{"formula": "ordered Ba0.5Ca0.5O (101) surface", "sg": "Pnma", "xc": "an ML model of the study of adsorption in HSE06 (starting from r2SCAN's structures)", "adsorption energy of H by HSE06 [eV]": 0.11}